Estimated by a model fitted to DFT

1. zincblende SiGe, complex formed by a germanium vacancy and a substitutional sulfur impurity at the germanium site (V(Ge)–S(Ge)), ordered alloy: ML-estimated hybrid DFT (HSE06) E_bind (S(Ge)× + V(Ge)′ → (S(Ge)–V(Ge))′, energy cost of separating the pair) 1.81 eV
2. diamond cubic Si, complex formed by the carbon interstitial and a substitutional titanium atom (Cᵢ–Ti(Si)): surrogate hybrid DFT (HSE06) E_bind (Ti(Si)× + Cᵢ× → (Ti(Si)–Cᵢ)×, energy cost of separating the pair) 0.71 eV
3. 2H-WS2 in P63/mmc, Al on W's site next to interstitial vanadium (V, which isn't a vacancy): ML-estimated hybrid DFT (HSE06) E_bind (Fermi level in the middle of the gap, energy cost of separating the pair) 2.67 eV
4. 4H-SiC, complex formed by a substitutional vanadium impurity at the carbon site and a substitutional chlorine impurity at the carbon site: ML-hybrid DFT (HSE06) E_bind (Cl(C)• + vanadium(C)× → (Cl(C)–vanadium(C))•, energy cost of separating the pair) 0.99 eV
5. β-Si₃N₄, complex formed by a substitutional magnesium impurity at the silicon site and a substitutional carbon impurity at the nitrogen site (Mg(Si)–C(N)): ML-estimated hybrid DFT (HSE06) E_bind (C(N)• + Mg(Si)′ → (C(N)–Mg(Si))×, energy cost of separating the pair) 1.28 eV
6. corundum (Al₂O₃), aluminum divacancy (V(Al)–V(Al)): ML-estimated hybrid DFT (HSE06) E_bind (V(Al)′ + V(Al)× → (V(Al)–V(Al))′, energy cost of separating the pair) 1.37 eV
7. HfZrO4 in Pc, Ta on Hf's site next to interstitial C, an ordered alloy: ML-predicted hybrid DFT (HSE06) E_bind (Ta(Hf)• + Cᵢ•••• → (Ta(Hf)–Cᵢ)•••••, energy cost of separating the pair) -0.14 eV
8. α-quartz SiO₂ in P3₂21, complex formed by a substitutional copper impurity at the silicon site and a substitutional carbon impurity at the silicon site (Cu(Si)–C(Si)): surrogate hybrid DFT (HSE06) E_bind (neutral pair from neutral constituents, energy cost of separating the pair) 1.36 eV
9. monoclinic Ga₂O₃, complex formed by the chromium interstitial and a substitutional molybdenum impurity at the gallium site (Crᵢ–Mo(Ga)): estimated hybrid DFT (HSE06) E_bind (Mo(Ga)• + Crᵢ• → (Mo(Ga)–Crᵢ)••, energy cost of separating the pair) -0.06 eV
10. BN in F-43m, C on B's site next to interstitial Li: ML-estimated hybrid DFT (HSE06) E_bind (neutral pair from neutral constituents, energy cost of separating the pair) 3.18 eV
11. bromellite (beryllium oxide), pair made of substitutional silver on the beryllium site and an interstitial fluorine atom: estimated hybrid DFT (HSE06) E_bind (Ag(Be)′ + Fᵢ′′′ → (Ag(Be)–Fᵢ)′′′′, energy cost of separating the pair) 0.02 eV
12. MgO in Fm-3m, As on Mg's site next to Sn on Mg's site: surrogate hybrid DFT (HSE06) E_bind (As(Mg)•• + Sn(Mg)•• → (As(Mg)–Sn(Mg))••••, energy cost of separating the pair) -1.45 eV